a-HfTiO4 deposited on GaSb
functional: ML-r²SCAN with hybrid band edges
remark: a learned potential made the glass; this method failed a lab check
electron barrier: 1.29 eV